Learned estimates of DFT results for possibly hypothetical materials:

ML-r²SCAN+U gives monoclinic Ba$_{7}$SrLa$_{16}$Ni$_{4}$Pt$_{4}$O$_{40}$ (space group C2/m) a predicted band gap of 1.8 eV.
ML-r2SCAN meta-GGA gives rhombohedral In$_{5}$As$_{3}$O$_{12}$ (space group R-3) a predicted band gap of 2.5 eV.
ML-r²SCAN+rVV10 predicts that cubic RbNa$_{3}$Ca$_{4}$Cl$_{12}$ (rubidium sodium calcium chloride) (space group Im-3) has a predicted band gap of 6.0 eV.
ML-r2SCAN meta-GGA predicts that KRb3NpHF12 (space group P21/c) has a predicted band gap of 1.1 eV.
ML-r²SCAN+rVV10 predicts that BaSn2S3 (space group C2/c) has a predicted band gap of 1.2 eV.
ML-r2SCAN meta-GGA predicts that IrNi7S2 (space group P4/ncc) has a predicted band gap of 0.0 eV.
ML-r2SCAN meta-GGA predicts that trigonal Ca$_{6}$AlZn$_{3}$IrAu$_{5}$ (space group P-3m1) has a predicted band gap of 0.0 eV.
ML-r2SCAN meta-GGA gives tetragonal W-Tc-Sn compound W$_{2}$Tc$_{5}$Sn$_{2}$ (space group I4mm) a predicted band gap of 0.0 eV.